ML-DFT-r2SCAN predicts that crystalline Mg3Ti on top of amorphous HfO2 (remark: a learned potential made the glass) has an unrelaxed work of separation of 2.55 J/m2.
ML-DFT-r2SCAN gives Nb and Sb on each other's sites in Pb4La2NbSbO12 [C2/m] (charge: 0) a ΔE for site exchange of a nearby atom pair of 0.08 eV.
ML-DFT-r2SCAN predicts that the Mn impurity in HCP Co at T = 900 K has an intergranular segregation free energy of -0.22 eV.
ML-DFT-r2SCAN predicts that Sr2CaMg [I-4m2] has a rigidity modulus of 8.1 GPa.